crystal	theory	remark	RI at 633 nm
glassy titanium aluminum oxide (Al/(Ti+Al) = 0.36)	ML-r²SCAN with HSE06's shift	a learned potential made the glass; this method failed a lab check	2.179
amorphous Sn58Al26Zr16 oxynitride with 23% N	ML-r²SCAN with HSE06's shift	a learned potential made the glass; this method failed a lab check	2.210